Properties predicted by machine learning for materials that may not exist (not calculations):

We ran ML-r2SCAN+rVV10 with HSE06 band edges on a TiN(001)/LaScO3(100) stack and found that its barrier height ΦBn is 1.63 eV.
When cubic O16 Te7 W1 in Fm-3m is calculated with ML-evGW0, the predicted bandgap energy is 3.88 eV.